Approximate values: calculated results with some random noise added.

For reference, the approximate HSE06 with spin–orbit coupling valence band offset ΔE_v (positive if lower in the second layer) for the junction between InxGa1−xP (x = 0.9375) and InxGa1−xAs (x = 0.5625), strained to In0.9375Ga0.0625P (001) is about -0.20 eV.
In the approximate HSE06 with spin–orbit coupling description of GaAs0.625Sb0.375/In0.6875Al0.3125As on InP(001), the valence band offset ΔE_v (positive if lower in the second layer) is 0.2 eV.
[approximate dielectric-dependent hybrid with spin–orbit coupling] The valence band offset ΔE_v (positive if lower in the second layer) for the junction between PbHfO3 and KNbO3, strained to PbHfO3 (001) is 0.44 eV.
The approximate HSE06 with spin–orbit coupling value of the valence band offset ΔE_v (positive if lower in the second layer) for the junction between AlAs1−xPx (x = 0.3125) and GaAs, strained to GaAs (001) is -0.83 eV.
Entry for the junction between BaxSr1−xTiO3 (x = 0.5) and SrSnO3, strained to SrSnO3 (001): approximate dielectric-dependent hybrid with spin–orbit coupling valence band offset ΔE_v (positive if lower in the second layer) = 1.19 eV.
Property: valence band offset ΔE_v (positive if lower in the second layer); system: In0.875Ga0.125Sb/In0.875Al0.125Sb on InSb(001) (remark: a layer has next to no gap); approximate HSE06 with spin–orbit coupling value: about 0.05 eV.
The table lists the approximate HSE06 with spin–orbit coupling valence band offset ΔE_v (positive if lower in the second layer) for Cd0.375Mg0.625Se/Zn0.3125Mg0.6875Se on InP(001) as about 0.09 eV.
